Surrogate-model predictions

Within surrogate HSE06, the C_O-V_O complex in litharge-type SnO is found to have a binding energy (positive if they attract) (C_O(+4) + v_O(0) → C_O–v_O(+4)) of 1.01 eV.
The Ru-on-Ge substitution adjacent to Br at a site normally held by Si in zinc-blende SiGe (F-43m) (an ordered alloy) was studied in ML-predicted HSE06, where its neutral complex dissociation energy equals 1.27 eV.
Within surrogate HSE06, one Cd atom in place of a host Ga atom paired with substitutional Al on the Ga site at nearest-neighbour distance in monoclinic Ga2O3 is found to have a binding energy when E_F lies at mid-gap of 0.05 eV.
A complex of a Mg_In substitution and W substituting for In in crystalline InGaZnO4, with Ga and Zn ordered in rows was studied in estimated HSE06, where its binding energy (positive if they attract) (between neutral defects) equals 2.88 eV.
B on Ti's site next to Zr on Ti's site in rutile TiO2 (P42/mnm) was studied in ML-predicted HSE06, where its binding energy of the complex formed via B_Ti(0) + Zr_Ti(0) → B_Ti–Zr_Ti(0) equals 0.08 eV.
C on O's site next to interstitial vanadium (V, which isn't a vacancy) in monoclinic HfO2 (P21/c) was studied in estimated HSE06, where its binding energy (positive if they attract) (C_O(+4) + vanadium_i(+2) → C_O–vanadium_i(+6)) equals -1.11 eV.
Substitutional Ge on the Al site in the first coordination shell of Na at a site normally held by La in rhombohedral LaAlO3 was studied in ML-predicted HSE06, where its pair binding energy (Ge_Al(+1) + Na_La(-2) → Ge_Al–Na_La(-1)) equals 0.36 eV.
Within surrogate HSE06, As on O's site next to W on Zr's site in monoclinic ZrO2 is found to have a E_B (neutral) of 2.17 eV.
Within ML-estimated HSE06, Ta at a Zr site paired with W substituting for Hf in Hf0.5Zr0.5O2 in hafnia's polar orthorhombic form, with Hf and Zr in alternate (001) planes is found to have a defect-pair binding energy for Ta_Zr(+1) + W_Hf(+2) → Ta_Zr–W_Hf(+3) of 0 eV.
Within ML-estimated HSE06, As substituting for N next to a C atom occupying a N site in wurtzite AlN (P63mc) is found to have a charge-neutral pair binding energy of 0.74 eV.
Within surrogate HSE06, the Mg_Al-Na_i pair in α-Al2O3 is found to have a binding energy (attraction positive) for Mg_Al(+1) + Na_i(+1) → Mg_Al–Na_i(+2) of 0.01 eV.
A nearest-neighbor pair of Sc replacing a B atom and Li in place of one B atom in cubic BN was studied in surrogate HSE06, where its binding energy (attraction positive) for Li_B(-1) + Sc_B(0) → Li_B–Sc_B(-1) equals 0.51 eV.
Within ML-estimated HSE06, Sc at a site normally held by C directly beside one Fe atom in an interstitial position in 4H-SiC is found to have a charge-neutral pair binding energy of 1.79 eV.
Within ML-estimated HSE06, an extra H atom between lattice sites adjacent to Cu on the Ga sublattice in wurtzite GaN (P63mc) is found to have a binding energy (positive if they attract) (between neutral defects) of 3.98 eV.
Within surrogate HSE06, vanadium at an interstitial site adjacent to nitrogen at an interstitial site in alpha-quartz GeO2 (P3121, no. 152) is found to have a pair binding energy ((N_i-vanadium_i)^0 formed from N_i^-1 + vanadium_i^+1, energy released on pairing) of 3.03 eV.
Within ML-estimated HSE06, the 1NN complex of substitutional Sr on the Si site with one Na atom in place of a host Zr atom in zircon, ZrSiO4 is found to have a binding energy evaluated at mid-gap of -1.19 eV.
Within surrogate HSE06, a single Cu atom replacing Si next to the Ba-on-Si substitution in α-quartz SiO2 is found to have a binding energy with the Fermi level at the conduction band's bottom of -2.07 eV.
Within ML-predicted HSE06, Cu at a Si site next to a K atom occupying a Si site in hafnon (HfSiO4) is found to have a fixed-charge binding energy (q = -3) of 0.35 eV.
Within ML-estimated HSE06, a complex of Ga replacing a Zn atom and Na at a Zn site in zinc-blende ZnS is found to have a binding energy, neutral complex from neutral partners of 3.75 eV.
Within ML-HSE06, substitutional Hf on the Ga sublattice next to substitutional S on the As sublattice in zinc-blende GaAs (F-43m) is found to have a neutral-state association energy of 0.3 eV.
S on N's site next to interstitial K in β-Si3N4 was studied in surrogate HSE06, where its fixed-charge binding energy (q = 0) equals 1.29 eV.
The Fe interstitial with one Sn atom in place of a host In atom as its nearest neighbour in zinc-blende InP was studied in ML-predicted HSE06, where its binding energy (Fermi level at the conduction band's bottom) equals 0.04 eV.
Fe at an interstitial site as a nearest neighbour of the F-on-N substitution in orthorhombic Si2N2O was studied in ML-estimated HSE06, where its defect-pair binding energy for F_N(0) + Fe_i(+1) → F_N–Fe_i(+1) equals 0.86 eV.
The Cl_Si-Fe_Si complex in diamond cubic Si (Fd-3m) was studied in ML-estimated HSE06, where its binding energy (positive if they attract) (Cl_Si(+2) + Fe_Si(+1) → Cl_Si–Fe_Si(+3)) equals 0.92 eV.